Surrogate-model predictions

According to ML-predicted HSE06, cadmium in place of one boron atom paired with a silicon atom occupying a boron site in bulk hexagonal BN (remark: shallow levels aren't counted) has a -1/-2 thermodynamic level (from VBM) of 4.45 eV. According to ML-HSE06, a complex of B at a La site and Ti substituting for La in hexagonal La2O3 (remark: shallow levels aren't counted) has a position of the -1/-3 level above the VBM of 4.69 eV. At the ML-HSE06 level, a complex of one Fe atom in place of a host Al atom and one Si atom in place of a host Al atom at nearest-neighbour separation in θ-Al2O3 (remark: shallow levels aren't counted) shows a transition level above valence band (+2/+1) of 0.31 eV. According to ML-estimated HSE06, interstitial Na next to interstitial Na in m-ZrO2 (remark: shallow levels aren't counted) has a (+2/0) level measured from the valence band maximum of 4.85 eV. At the ML-HSE06 level, the La_Zr-Na_Hf pair in HfZrO4 (Pc) (an ordered alloy) (remark: shallow levels aren't counted) shows a +2/+1 charge-state transition energy above the VBM of 0.53 eV. According to ML-HSE06, W on Al's site next to a vacancy of Al in wurtzite AlN (remark: shallow levels aren't counted) has a E(+1/0) − E_VBM of 1.87 eV. According to surrogate HSE06, the Li_i defect next to Si at an interstitial site in diamond cubic Si (Fd-3m) (remark: shallow levels aren't counted) has a position of the +3/+1 level above the VBM of 0.13 eV. According to estimated HSE06, P on O's site next to a vacancy of Sn in rutile SnO2 (remark: shallow levels aren't counted) has a E(+3/+1) − E_VBM of 1.75 eV. At the surrogate HSE06 level, substitutional Br on the O sublattice paired with a Ni atom at an interstitial site in monoclinic HfO2 (remark: shallow levels aren't counted) shows a ε(+3/+2) above the valence band maximum of 2.1 eV. According to surrogate HSE06, As on the Al site next to a Mn interstitial in rhombohedral perovskite LaAlO3 (remark: shallow levels aren't counted) has a thermodynamic charge transition level (0/-2) from the valence band of 4.66 eV. At the ML-HSE06 level, the N_O-K_i pair in beta-Ga2O3 (remark: shallow levels aren't counted) shows a transition level above valence band (+1/0) of 1.93 eV. According to surrogate HSE06, interstitial Li next to interstitial Mn in zinc-blende ZnSe (remark: shallow levels aren't counted) has a position of the +3/+2 level above the VBM of 0.24 eV. At the ML-predicted HSE06 level, the first-neighbour pair formed by Nb on the In sublattice and one N atom in an interstitial position in zinc-blende InP (remark: shallow levels aren't counted) shows a +1/0 charge-state transition energy above the VBM of 1.14 eV. At the ML-HSE06 level, the first-neighbour pair formed by Ga substituting for O and one Sn atom in place of a host In atom in bixbyite In2O3 (remark: shallow levels aren't counted) shows a +4/+2 charge-state transition energy above the VBM of 1.56 eV. At the surrogate HSE06 level, the N_O substitutional defect with substitutional Al on the Si site as its nearest neighbour in alpha-quartz SiO2 (remark: shallow levels aren't counted) shows a (-1/-2) level measured from the valence band maximum of 5.37 eV. At the ML-HSE06 level, the Li_Mo substitutional defect adjacent to one K atom in an interstitial position in molybdenite (MoS2) (P63/mmc) (remark: shallow levels aren't counted) shows a transition level above valence band (0/-1) of 0.38 eV.